# Output of a DFT surrogate for possibly hypothetical materials (not first-principles results)

We ran ML-r²SCAN on Sr2ZrO4 [P4322] and found that its me* is 0.7 mₑ.
When SrCa3Mn3O10 [P-1] is calculated with ML-r²SCAN+U, the me* is 0.5 mₑ.
We ran ML-r²SCAN on MgP4O11 [P21/c] and found that its me* is 0.6 mₑ.
When NpCl3F [C2/m] is calculated with ML-r²SCAN+rVV10, the me* is 10 mₑ.
When Ba2Hf3S8 [P21/c] is calculated with ML-r²SCAN+rVV10, the me* is 0.8 mₑ.
We ran ML-r²SCAN on AlAsTe [Pca21] and found that its me* is 0.4 mₑ.
When C4H2OS4 [P21/c] is calculated with ML-r²SCAN+rVV10, the me* is 4 mₑ.
We ran ML-r²SCAN on MgCo2WO6 [P21] and found that its me* is 6 mₑ.
When SrZn2MoN4 [I-42d] is calculated with ML-r²SCAN, the me* is 1.0 mₑ.
We ran ML-r²SCAN+U on RaLa(SO4)2 [C2/m] and found that its me* is 17 mₑ.
When K2(NO2)Br [Pbca] is calculated with ML-r²SCAN+rVV10, the me* is 11 mₑ.
When H4La2O4 [P21/c] is calculated with ML-r²SCAN+rVV10, the me* is 3 mₑ.